Estimated by a model fitted to DFT

## LaCd(100) [Pm-3m] on CoSi(100) [P2<sub>1</sub>3]
ML-r2SCAN+rVV10 results
work of separation W<sub>sep</sub>: 3.07 J m-2

## Cd(0001) on In2O3(0001) (corundum structure)
ML-r2SCAN+rVV10 results
remark: this method failed a lab check: a work of adhesion's change between two substrates
work of separation W<sub>sep</sub>: 1.14 J m-2

## LaB<sub>6</sub>(111) [Pm-3m] on LaNi<sub>2</sub>(110) [Fd-3m]
ML-r2SCAN+rVV10 results
work of separation W<sub>sep</sub>: 2.42 J m-2

## LaGaO<sub>3</sub>(001) [Pnma] on YScO<sub>3</sub>(100) [Pnma]
ML-r2SCAN+rVV10 results
work of separation W<sub>sep</sub>: 2.94 J m-2

## Ni<sub>3</sub>Sn<sub>4</sub>(100) [C2/m] on Sm<sub>2</sub>O<sub>2</sub>Se(01-11) [P-3m1]
ML-r2SCAN+rVV10 results
remark: this method failed a lab check: work of separation
work of separation W<sub>sep</sub>: 1.31 J m-2

## Au(111) on LaInO<sub>3</sub>(010)
ML-r2SCAN+rVV10 results
remark: this method failed a lab check: a work of adhesion's change between two substrates
work of separation W<sub>sep</sub>: 1.47 J m-2

## Cu(111) on V<sub>2</sub>C(110)
ML-r2SCAN+rVV10 results
remark: this method has passed no lab check, and failed one on pairs that react
work of separation W<sub>sep</sub>: 3.38 J m-2

## CuAlO<sub>2</sub>(10-10) [P6<sub>3</sub>/mmc] on BaSnO<sub>3</sub>(100) [Pm-3m]
ML-r2SCAN+rVV10 results
work of separation W<sub>sep</sub>: 1.28 J m-2